Machine-learning estimates, not calculations

Formula & Case & Method & Diffusion barrier [eV] \\
\hline
4H-SiC & Zn_Si with a neighbouring V_Si [-1] & estimated r2SCAN & 4.06 \\